| formula | theory | interface energy [J/m²] |
|---|---|---|
| VNi<sub>2</sub>/AlGaN<sub>2</sub> (0001) interface | ML-DFT (r2SCAN) | 1.87 |
| TaMoN/Cd<sub>2</sub>SeTe (001) interface | ML-DFT (r2SCAN) | 0.12 |
| La5Si3 on BAs(001) | ML-DFT (r2SCAN) | -0.89 |
| ScGa/ZnO (000-1) interface | ML-DFT (r2SCAN) | -5.35 |